| crystal | symmetry | system | theory | ionization energy [eV] |
|---|---|---|---|---|
| SrScSiBO6 | P2_1/c | (10-1) facet, from the bulk band edges | ML-DFT-HSE06 | 7.8 |
| Na2Pd(PSe3)4 | P21/c | (100) surface, from the bulk band edges | ML-DFT-r2SCAN | 5.7 |
| Na2ZrSe2S | C2/m | (31-1) facet, from the bulk band edges | ML-r²SCAN+rVV10 | 5.4 |
| ScTi2Ga3O10 | Cmce | (401) facet, from the bulk band edges | ML-DFT-HSE06 | 8.1 |
| Na3MgZn3AgP4 | P-1 | (-121) surface, from the bulk band edges | ML-DFT-r2SCAN | 3.9 |
| K2OsCSCl5 | Pnma | (100) facet, from the bulk band edges | ML-DFT-HSE06 | 6.6 |
| Ba3Br8 | P2_1/c | (100) facet, from the bulk band edges | ML-r²SCAN+rVV10 | 6.8 |
| RbSbF4 | Pbam | (010) facet, from the bulk band edges | ML-DFT-HSE06 | 7.4 |
| Li2Y3Mg6AgTe12 | I41/a | (105) surface, from the bulk band edges | ML-DFT-HSE06 | 5.4 |
| CeCu2Cl6 | R3 | (0001) facet, from the bulk band edges | ML-r²SCAN+rVV10 | 6.6 |
| Cu2InGaSe4 | Pmn2_1 | (210) facet, from the bulk band edges | ML-DFT-r2SCAN | 5.0 |
| B10H12Br10S8 | P-1 | (001) facet, from the bulk band edges | ML-DFT-HSE06 | 6.9 |